Surrogate-model predictions for possibly hypothetical materials (not calculations).

F18 In5 Ti2 V1 Zr1 [#2] by ML-HSE06 → optical permittivity ε_opt 3.2